# Properties predicted by machine learning (not calculations)

At the ML-HSE06 level, nitrogen substituting for oxygen (N(O)) in monoclinic Bi₂P₄O₁₃ in C2/c, no. 15 (remark: further charges may be stable) shows a charge-state transition level (0/-) referenced to the VBM of 1.9 eV.
According to ML-r²SCAN, a-SiO₂/(Rb,Tb)O_x/a-HfO₂ (Rb:Tb = 50:50 in the interlayer) (remark: a learned potential made the glass; this method failed a lab check; the HfO2 is largely crystalline) has a Vth change of -1.21 V.
According to ML-HSE06, rhombohedral SnW(PO₄)₃ in R3c, no. 161 has an optical permittivity ε_opt of 3.0.
According to ML-r²SCAN, orthorhombic Sr₂Pd₅Sn₄ in Fmmm, no. 69 has a shear modulus of elasticity of 22 GPa.
At the ML-r²SCAN+rVV10 level, melt-quenched amorphous SiAlBYOxNy (Si:Al:B:Y = 76:9:9:6, O:N = 62:38) (remark: a learned potential made the glass) shows an E-modulus of 126 GPa.
At the ML-r²SCAN level, Nb₃Sn on top of SiGe(110) shows an interfacial energy γ of 0.4 J/m^2.
According to ML-HSE06 + spin-orbit coupling, In0.5Ga0.5As/MgS0.9375Te0.0625 on InP(001) (remark: this method failed a lab check) has a valence band step from MgS₀.₉₃₇₅Te₀.₀₆₂₅ to In₀.₅Ga₀.₅As of 1.6 eV.
At the ML-RPBE level, the (010) surface plane of orthorhombic Sn₂IrPdS₆O₂ in Cmmm, no. 65 shows an energy of chlorine adsorption with the revised Perdew–Burke–Ernzerhof (RPBE) functional of 0.3 eV.
According to ML-HSE06, lanthanum substituting for barium (La(Ba)) in tetragonal Ba₃In₂O₆ in I4/mmm, no. 139 (remark: further charges may be stable) has a charge-state transition level (+/0) referenced to the VBM of 2.1 eV.
According to ML-HSE06 + spin-orbit coupling, InAs0.0625P0.9375/In0.375Ga0.625As0.8125Sb0.1875 on InAs(001) (remark: this method failed a lab check) has a valence band step from In₀.₃₇₅Ga₀.₆₂₅As₀.₈₁₂₅Sb₀.₁₈₇₅ to InAs₀.₀₆₂₅P₀.₉₃₇₅ of -0.5 eV.
At the ML-r²SCAN level, monoclinic AgGa(SO₄)₂ in C2/m, no. 12 (remark: without LO-TO splitting) shows an ω_max(Γ) of 1281 cm⁻¹.
According to ML-DD-RSH-CAM, Er on the Cu site in ErCuS₂ in #62 (remark: further charges may be stable; 4f levels left out) has a charge-state transition level (+/0) referenced to the VBM of 2.7 eV.